Estimates, from a fitted model

Cd0.23Zn0.77S? ML-estimated band gap is 3.15 electron volts.

Ni2SO5 (C2/m)? ML-estimated formation enthalpy is -1.42 eV atom⁻¹.